Estimates, from a fitted model

For each compound: ML-estimated C_11 [gigapascals]; ML-estimated formation enthalpy [eV/at.]; ML-estimated thermal conductivity [W m⁻¹ K⁻¹]
KP(NaSe2)2 35.0 -0.95 0.85
InZn₂ 90 -0.01 88
Fe₀.₀₄Ni₀.₉₆ (Fm-3m) 253 -0.03 114